A fitted model's guesses (not simulated directly):

We ran ML-HSE06 on Fr2Se (Fm-3m) and found that its estimated band gap is 2.12 eV.

We ran ML-HSE06 on K₃AlTe₃ (P2₁/c, No. 14) and found that its estimated band gap is 3.09 eV.

We ran ML-HSE06 on AgZnAsO₃ (R3̄m, No. 166) and found that its estimated band gap is 3.33 eV.

We ran ML-HSE06 on C₅H₃ClMgLi₂O₂ (Pc, No. 7) and found that its estimated band gap is 4.74 eV.

When ZnBeSe₂ (Pmc2₁, No. 26) is calculated with ML-HSE06, the estimated band gap is 3.45 eV.

We ran ML-GW (G₀W₀@r²SCAN) on K2GdF5 (Pnma) and found that its estimated band gap is 11.08 eV.

We ran ML-HSE06 on CuPaSb₂S₅ (Cmc2₁, No. 36) and found that its estimated band gap is 1.24 eV.

We ran ML-HSE06 on ordered Ta₀.₅Nb₀.₅Se₂ (P1, No. 1) and found that its estimated band gap is 0.00 eV.

When HfSi6SnBi2Rh2W (P-1) is calculated with ML-HSE06, the estimated band gap is 0.00 eV.

We ran ML-HSE06 on CsSO3Br (P21/c) and found that its estimated band gap is 5.55 eV.

We ran ML-HSE06 on FeRe₃Al₄ (P3̄1m, No. 162) and found that its estimated band gap is 0.00 eV.

We ran ML-HSE06 on C₇H₁₂N₄O₃Se (P2₁, No. 4) and found that its estimated band gap is 4.42 eV.

When Re₃CoO (P3̄m1, No. 164) is calculated with ML-HSE06, the estimated band gap is 0.00 eV.

When YGe3N5 (P-6m2) is calculated with ML-HSE06, the estimated band gap is 2.11 eV.

When Rb₂PbUS₄ (P2/m, No. 10) is calculated with ML-HSE06, the estimated band gap is 2.34 eV.

We ran ML-HSE06+D3 on CsCuHfS₃ (Cmcm, No. 63) and found that its estimated band gap is 1.68 eV.